Estimates from a network trained on simulations (not simulated directly):

- Ti2PtZrC (P4/mmm): ML-DFT (r2SCAN) plasma frequency 2.9 eV
- Gd3Ni2Ge3 (No. 63): ML-DFT (r2SCAN) plasma frequency 2.4 eV
- Zn2Ga10Co5Rh3 (P63/mmc): ML-DFT (r2SCAN) plasma frequency 2.7 eV
- Ba3Pd3Li (No. 12): ML-DFT (r2SCAN) plasma frequency 2.0 eV
- LaPd2GaAl (P4/nmm): ML-DFT (r2SCAN) plasma frequency 4.4 eV
- ScHfSn (P4/nmm): ML-DFT (r2SCAN) plasma frequency 2.8 eV
- Co2Pd7Rh3Se10 (No. 72): ML-DFT (r2SCAN) plasma frequency 1.9 eV
- CaY3Ru2 (No. 123): ML-DFT (r2SCAN) plasma frequency 3.7 eV